Estimated by a model fitted to DFT

bulk 2H-MoS2, Li on the Mo sublattice in the first coordination shell of substitutional Cl on the S site; ML-predicted HSE06; pair binding energy (Cl_S(+1) + Li_Mo(-2) → Cl_S–Li_Mo(-1)) 1.94 eV
Hf0.5Zr0.5O2 in hafnia's polar orthorhombic form, with Hf and Zr in alternate (001) planes, Sc occupying one Hf site next to a vacant Hf site; ML-estimated HSE06; binding energy with the Fermi level at the host's own trapped hole's level 0.58 eV
rutile TiO2 (P42/mnm), Fe on Ti's site next to a vacancy of Ti; estimated HSE06 (remark: shallow levels aren't counted); (+1/0) level measured from the valence band maximum 0.68 eV
zinc-blende GaSb, Mg_Ga-H_i pair; ML-HSE06; binding energy of the neutral pair 1.26 eV
HfO2 (P21/c), yttrium hopping via vacancies, monoclinic, on Hf's site, paired with a vacancy of Hf, charge -5; estimated HSE06; migration barrier 2.69 eV
bixbyite In2O3 (Ia-3), substitutional Mg on the In site and a single Na atom replacing In side by side; ML-HSE06 (remark: shallow levels aren't counted); transition level above valence band (+1/0) 0.42 eV
silicon, complex of Ag in place of one Si atom and B at a Si site; estimated HSE06; neutral binding energy 0.8 eV
beta-Ga2O3 (C2/m), nearest-neighbour configuration of Ti on the Ga sublattice and Si on the O sublattice; ML-HSE06; binding energy (positive if they attract) (Si_O(+4) + Ti_Ga(+1) → Si_O–Ti_Ga(+5)) -1.27 eV
Al, Ti_Al bound to a nearest-neighbour Al vacancy, fcc; surrogate r2SCAN; energy barrier for diffusion (excluding formation) 1.41 eV
TiN (Fm-3m), Sn migration by the vacancy mechanism, rock-salt, on N's site, paired with a vacancy of N; surrogate r2SCAN; migration enthalpy 3.93 eV
monoclinic ZrO2, interstitial Co atom paired with the Sr-on-Zr substitution at nearest-neighbour distance; estimated HSE06 (remark: shallow levels aren't counted); transition level above valence band (0/-1) 3.11 eV
4H-SiC, Cu on C's site next to interstitial C; estimated HSE06 (remark: shallow levels aren't counted); transition level for 0/-1 relative to the VBM 2.07 eV